non-crystalline Ba0.53Ge0.39Ta0.08O1.51 by ML-r2SCAN+rVV10 (remark: a learned potential made the glass) => density 5.33 g/cm3